Estimates for ideal, clean interfaces

formula; theory; remark; work of separation [J m-2]
P4/mmm FeNi(001) on R-3 CaMgC2O6(10-14); ML-predicted r2SCAN+rVV10; this method failed a lab check: work of separation; 0.7